Estimates from a network trained on simulations for known or invented materials:

When a largely disordered Mo$_3$Ir/a-Al$_2$O$_3$ stack, interfacial oxygen 2 nm⁻² is calculated with ML-DFT-r2SCAN (remark: a learned potential made the glass), the work per unit area to separate the interface without relaxation is 2.42 J m-2.
When Sn and Si on each other's sites in SnSiS$_3$ in P2$_1$/m, monoclinic (charge: 0) is calculated with ML-DFT-r2SCAN, the close anti-site pair energy is 1.64 eV.